Note: every value here is a machine-learned estimate of the named method's result; none was calculated or measured. Some random noise has been added.

Checked the ML-estimated r2SCAN relaxed work of separation (impurity left on the energetically preferred surface) for the interface between NiAl(110) and baddeleyite-type HfO2(111) containing 5.5e14 atoms/cm² of Mg (remark: not checked against measurements) and got 1.0 J/m².
At the ML-estimated HSE06 level, the neutral-pair binding energy (positive when the pair is more stable than its separate neutral parts) for a single S interstitial directly beside one Ca atom in place of a host Ge atom in germanium is about 2.0 eV.
The short answer is that the ML-estimated HSE06 pair binding energy for the 1NN complex of a single Co interstitial with one Pd atom in place of a host Ga atom in zinc-blende GaAs (remark: all defects neutral) is about 1.11 eV.
Q: What is the ML-estimated r2SCAN interface segregation energy (lowest-energy interface site minus semiconductor bulk site) for the Pt interstitial at the junction of Pd (fcc) and Si(111) (remark: an idealized interface)? A: about -2.2 eV.
Estimated neutral-pair binding energy (positive when the pair is more stable than its separate neutral parts) for a pair of adjacent defects in germanium comprising S on the Ge sublattice and substitutional Si on the Ge site (ML-estimated HSE06): 0.2 eV.
For interstitial Ta attached to a vacant site bordered by one N in substitutional positions in Ge (remark: all defects neutral), ML-estimated HSE06 gives the stepwise interstitial binding energy as 4.9 eV.
Going by ML-estimated HSE06, the pair binding energy (energy of the isolated neutral defects minus that of the neutral pair) for Ni occupying one W site and the Se vacancy on neighbouring sites in monolayer WSe2 should be 1.5 eV.
The ML-estimated HSE06 prediction for the defect-pair binding energy of the Sn-on-Ce substitution as a nearest neighbour of interstitial Mn in CeO2 (Fm-3m) (remark: all defects neutral) is 2.3 eV.
For a single Ga atom replacing Ge directly beside the Ta interstitial in SiGe (F-43m), we find the ML-estimated HSE06 binding energy (separated minus paired, all defects neutral) to be 1.53 eV.
Our ML-estimated r2SCAN estimate of the separation energy per unit area (after relaxation, impurity kept on the side that minimizes the energy) for an interface holding Si impurities at 4.5e14 cm⁻² between Pt(001) and HfO2(101) (tetragonal zirconia structure) (remark: not checked against measurements) is 1.13 J/m2.
At the ML-estimated r2SCAN+rVV10 level, the relaxed interfacial work of separation for the Cu(111)/MoO2(100) (tugarinovite structure) stack with F at 6.1 atoms per nm² between the layers (remark: this method has passed no lab check, and failed one on pairs that react) is 1.2 J/m2.
We report the ML-estimated r2SCAN segregation energy (energy change on moving the dopant from inside the semiconductor to its most stable interface site) for the vanadium interstitial at the interface that Si(111) forms with Ti2In5 (remark: an idealized interface) as about -1.46 eV.
The ML-estimated HSE06 functional places the binding energy (neutral pair relative to its separate neutral parts, positive if bound) for the nearest-neighbour configuration of the Ru_i defect and substitutional Pd on the Y site in bixbyite Y2O3 at 2.40 eV.
This section concerns the nearest-neighbour pair of an extra Au atom between lattice sites and As substituting for Ga in zinc-blende GaSb, whose complex binding energy (sum of the two neutral formation energies minus that of the neutral pair) in ML-estimated HSE06 is 0.84 eV.
Turning to substitutional Sb on the O site next to Sc on the Ge sublattice in quartz-type GeO2, the ML-estimated HSE06 pairing energy (isolated neutral defects minus neutral pair, positive if bound) amounts to 2.72 eV.
System: Co at an interstitial site sitting between the Re film and the SiGe(110) surface (remark: an idealized interface); functional: ML-estimated r2SCAN; dopant segregation energy (positive if the dopant prefers the semiconductor interior to every interface site): -2.55 eV.
For the impurity-modified work of separation for Cu(111) deposited over 12.0 S atoms per square nanometre on B-ended aluminium diboride-type NbB2(0001) (remark: this method has passed no lab check, and failed one on pairs that react), the ML-estimated r2SCAN+rVV10 value is 0.8 J/m².
